Surrogate-model predictions

formula & space group & system & method & remark & result \\
\hline
monoclinic HfO2 & - & Si atom occupying a Hf site beside a P_Hf substitution & ML-estimated HSE06 & shallow levels aren't counted & transition level above valence band (-1/-2) 5 eV \\
4H-SiC & P63mc & F_i-Ni_i complex & ML-estimated HSE06 & shallow levels aren't counted & +2/+1 ionization level above the VBM 0.26 eV \\